Machine-learning estimates, not calculations

Q: What does ML-predicted HSE06 give for In on Si's site next to Si on N's site in β-Si3N4?
A: The binding energy with pair and constituents neutral is 3.98 eV.

Q: What does ML-predicted HSE06 give for Ni in interstitial configuration in charge state +2 in InP (zinc-blende)?
A: The long-range migration barrier is 1 eV.

Task: estimate the ML-estimated HSE06 result for a complex of Na substituting for Zr and substitutional Ti on the Hf sublattice in Hf0.5Zr0.5O2 in hafnia's polar orthorhombic form, with Hf and Zr in alternate (001) planes.
Answer: binding energy (positive if they attract) (Na_Zr(-1) + Ti_Hf(0) → Na_Zr–Ti_Hf(-1)) 0.49 eV

Task: estimate the ML-estimated HSE06 result for the C_i-H_i pair in monoclinic ZrO2 (remark: shallow levels aren't counted).
Answer: +5/+3 level, VBM-referenced 2.52 eV

Task: estimate the surrogate HSE06 result for C on Si's site next to Sr on C's site in 4H-SiC.
Answer: binding energy associated with C_Si(0) + Sr_C(0) → C_Si–Sr_C(0) 2.63 eV

Q: What does ML-predicted HSE06 give for Cu on La's site next to Si on O's site in hexagonal La2O3 (space group P-3m1)?
A: The binding energy of the complex formed via Cu_La(-2) + Si_O(-2) → Cu_La–Si_O(-4) is 0.99 eV.

Q: What does ML-estimated HSE06 give for the Nb_Mg-H_i complex in MgO (space group Fm-3m) (remark: shallow levels aren't counted)?
A: The 0/-1 level relative to the VBM is 5.95 eV.

Q: What does ML-estimated HSE06 give for the Li_B-Ni_i complex in cubic BN?
A: The energy released by the reaction Li_B(-2) + Ni_i(0) → Li_B–Ni_i(-2) is 1.03 eV.

Q: What does ML-predicted HSE06 give for the C_i defect next to a single W atom replacing Al in α-Al2O3 (remark: shallow levels aren't counted)?
A: The position of the -2/-3 level above the VBM is 7.33 eV.

Task: estimate the ML-predicted HSE06 result for I on O's site next to a vacancy of O in monoclinic HfO2 (space group P21/c).
Answer: binding energy evaluated at the conduction band's bottom 1.33 eV

Task: estimate the ML-estimated HSE06 result for Te on As's site next to interstitial Ga in zinc-blende GaAs (space group F-43m).
Answer: complex binding energy with E_F at mid-gap -0.22 eV

Task: estimate the ML-predicted HSE06 result for a V_Al vacancy paired with the Al vacancy in rhombohedral LaAlO3 (remark: shallow levels aren't counted).
Answer: ε(-3/-4) − E_V 1.58 eV